Machine-learning estimates, not calculations

crystal & theory & remark & work of separation [J/m²] \\
\hline
hexagonal Ti(10$\bar{1}$0)/hexagonal TaSi$_{2}$(10$\bar{1}$0) interface & estimated r2SCAN+rVV10 & - & 5.2 \\
Fm-3m Ir2P(100) on Fm-3m YPo(100) & estimated r2SCAN+rVV10 & - & 3.1 \\
P63/mmc Zn(0001) on P312 SrGeTeO6(11-20) & estimated r2SCAN+rVV10 & this method failed a lab check: work of separation & 1.5 \\
hexagonal WSe$_{2}$(0001)/orthorhombic TlI(001) interface & estimated r2SCAN+rVV10 & - & 0.3 \\
fluorite-type PtIn$_{2}$(111)/tetragonal CoGa$_{3}$(111) interface & estimated r2SCAN+rVV10 & - & 1.7 \\
Pnma NiGe(101) on Cmcm AgCuS(100) & estimated r2SCAN+rVV10 & this method failed a lab check: work of separation & 1.7 \\
tetragonal MoO$_{2}$(100)/rhombohedral Ni$_{3}$C(01$\bar{1}$2) interface & estimated r2SCAN+rVV10 & - & 1.9 \\
γ-Li$_{3}$PO$_{4}$(100)/zircon-type ZrSiO$_{4}$(110) interface & estimated r2SCAN+rVV10 & - & 0.5 \\
Sn(100)/Ta-terminated Ta$_{2}$AlC(0001) stack & estimated r2SCAN+rVV10 & this method has passed no lab check, and failed one on pairs that react & 3.2 \\
C15 PrMg$_{2}$(100)/anti-ThCr2Si2-type Gd$_{2}$BiO$_{2}$(001) interface & estimated r2SCAN+rVV10 & - & 2.4 \\
I4/mmm Y2BiO2(101) on Pnma PdSi(011) & estimated r2SCAN+rVV10 & - & 1.5 \\
tetragonal PbClF(001)/monoclinic Li$_{3}$TaO$_{4}$(001) interface & estimated r2SCAN+rVV10 & - & 0.6 \\
Cmcm ScGe(010) on Pm-3m ThTe(110) & estimated r2SCAN+rVV10 & - & 1.7 \\
cubic Ba$_{3}$SnO(100)/cubic LaAlO$_{3}$(100) interface & estimated r2SCAN+rVV10 & this method failed a lab check: work of separation & 2.2 \\
tetragonal TaO$_{2}$(110)/orthorhombic PtF$_{4}$(010) interface & estimated r2SCAN+rVV10 & this method failed a lab check: work of separation & 3.4 \\
γ-AgI(100)/tetragonal TeO$_{2}$(101) interface & estimated r2SCAN+rVV10 & - & 0.4 \\
R-3m RbErO2(0001) on P63/mmc LiNbO2(0001) & estimated r2SCAN+rVV10 & - & 0.7 \\
orthorhombic ScGe$_{2}$(010)/cubic Si(100) interface & estimated r2SCAN+rVV10 & this method failed a lab check: work of separation & 2.9 \\
tetragonal Hf$_{3}$Te$_{2}$(001)/tetragonal Ba$_{2}$ZrO$_{4}$(001) interface & estimated r2SCAN+rVV10 & this method failed a lab check: work of separation & 0.4 \\
cubic CoSi$_{2}$(110)/C15 NdPt$_{2}$(100) interface & estimated r2SCAN+rVV10 & - & 3.4 \\
cubic YIr$_{2}$(110)/η′-Cu$_{6}$Sn$_{5}$(001) interface & estimated r2SCAN+rVV10 & - & 3.4 \\
Fm-3m Na2O(111) on R-3m Ba3As2O8(0001) & estimated r2SCAN+rVV10 & - & 0.7 \\
cubic ScPt$_{3}$(110)/hexagonal V$_{2}$AlC(0001) interface & estimated r2SCAN+rVV10 & - & 5.2 \\
B2 PrMg(100)/hexagonal Ta$_{2}$GaC(0001) interface & estimated r2SCAN+rVV10 & - & 3 \\